{"formula": "Ta2In4CuSi4Ni15", "sg": "P-1", "xc": "ML-DFT-r2SCAN", "ωp [eV]": 2.48}
{"formula": "PdCo", "sg": "R-3m", "xc": "ML-DFT-r2SCAN", "ωp [eV]": 6.76}
{"formula": "La2CoCu2", "sg": "Cmcm", "xc": "ML-DFT-r2SCAN", "ωp [eV]": 2.64}
{"formula": "IrOsV14", "sg": "Cmmm", "xc": "ML-DFT-r2SCAN", "ωp [eV]": 5.40}